ML estimates for real and hypothetical materials (not simulated directly):

Formula  Space group  Functional  Result
HfGe2O6  C2/m  ML-r²SCAN+rVV10  density 7.0 g/cm³
RhPtMg4Ge2  P-6m2  ML-DFT-r2SCAN  longitudinal sound speed 5.3 km/s